Crystal & Space group & Case & Functional & Remark & Result \\
\hline
NaF(20-21) slab & P6$_{3}$/mmc & from the bulk band edges & ML-HSE06 & - & ionization potential (IP) 8.3 eV \\
Re$_{3}$VZr$_{2}$(10-11) slab & P6$_{3}$/mmc & - & ML-r²SCAN & - & work function φ 3.5 eV \\
K4UO2(PO4)2 & P42/nmc & - & ML-r2SCAN+U & - & formation enthalpy -2.8 eV per atom \\
film of rhombohedral CuAlO$_{2}$(11-20) on CuGaS$_{2}$(101), fit 2 & - & - & ML-r2SCAN+rVV10 & this method failed a lab check & work of separation 0.8 J/m^2 \\
Be4InSi3Ge3As9 & Cc & - & ML-r2SCAN+rVV10 & - & shear elastic modulus 54 GPa \\
Al$_{5}$Lu$_{3}$Gd$_{2}$O$_{15}$ & C2/m & - & ML-r2SCAN, quasi-harmonic to first order & - & average linear CTE at 300 K (r2SCAN) 7 ppm/°C \\
Ni$_{4}$Y$_{3}$Ca$_{3}$ & Amm2 & - & ML-r²SCAN & - & predicted electronic band gap 0.0 eV \\
PdSi on BAs(001) & - & - & ML-r2SCAN with HSE06 band edges & this method failed a lab check & n-type Schottky barrier height 1.4 eV \\